Approximate values from a learned model for real and hypothetical materials

We ran ML-r2SCAN+rVV10 on melt-quenched amorphous AlSiNbPOx (Al:Si:Nb:P = 43:28:24:5) (remark: a learned potential made the glass) and found that its formation energy per atom (E_form) is -2.98 eV per atom.

We ran ML-r2SCAN+rVV10 with HSE06 band edges on a cubic Cu(111)/cubic ZrO2(111) Schottky contact (remark: this method failed a lab check) and found that its n-type SBH is 1.30 eV.

We ran ML-hybrid DFT (HSE06) on F on the Nd site in Nd₃Ba₅F₁₉ in R3m (remark: further charges may be stable; 4f levels left out) and found that its (+1/0) thermodynamic transition level above the valence band edge is 1.39 eV.

We ran ML-hybrid DFT (HSE06) on rhombohedral NaPa3O8 in R-3m, No. 166 and found that its estimated energy gap is 4.42 eV.

When trigonal Hg3MnO2F6 in P-3m1, No. 164 is calculated with ML-r2SCAN+U and HSE06, the electronic part of the relative permittivity (ε_el) is 3.21.

When the interface of β-Ga1.5Al0.5O3 with β-AlGa0.5In0.5O3, strained to β-Ga2O3 (010) is calculated with an ML model of a dielectric-dependent hybrid with spin–orbit coupling (remark: this method failed a lab check), the valence band offset (β-Al0.5Ga1.5O3 relative to β-AlIn0.5Ga0.5O3) is 0.12 eV.

We ran ML-DFT (r2SCAN) on Hf2Al5Cu6Ni15Au2 in Ima2 and found that its plasma frequency is 3.01 eV.

When amorphous Ta47Ni37La16 is calculated with ML-DFT (r2SCAN) (remark: a learned potential made the glass), the density (d) is 11.81 g/cm3.

When the (100) face of orthorhombic Zr2Rh5B3 in Cmc21, No. 36 is calculated with ML-RPBE, the E_ads of CO (RPBE) is -1.69 eV.

We ran ML-DFT (r2SCAN) on a NbN contact on c-BN(110) and found that its interfacial energy γ is 2.69 J m⁻².

We ran ML-DFT (r2SCAN) on a-Ti–Nb–Ni (54 at.% Ti, 35 at.% Nb and 11 at.% Ni) (remark: a learned potential made the glass) and found that its density (d) is 6.39 g/cm3.

We ran ML-r2SCAN+rVV10 with HSE06 band edges on a Vac_Ag center in monoclinic CaAgBiTe3 in P21/m, No. 11 (defect formation energy minimized over growth conditions) (remark: further charges may be stable) and found that its formation energy with the Fermi level at midgap is 0.00 eV.

When an orthorhombic MgB7(011)/hexagonal SrIn2P2(0001) stack is calculated with ML-r2SCAN+rVV10 (remark: this method failed a lab check), the work of interfacial separation is 2.15 J m⁻².

When the (02-21) face of trigonal Mn2FeIr in P3121, No. 152 is calculated with ML-DFT (PBEsol), the WF is 4.88 eV.

When monoclinic RbCu2H3Se2S10 in Cc, No. 9 is calculated with ML-DFT (r2SCAN), the ΔH_f is -0.20 eV per atom.

We ran ML-r2SCAN+rVV10 on the (100) face of orthorhombic Ga4S3 in Pnnm, No. 58 (from the bulk band edges) and found that its ionisation energy is 5.25 eV.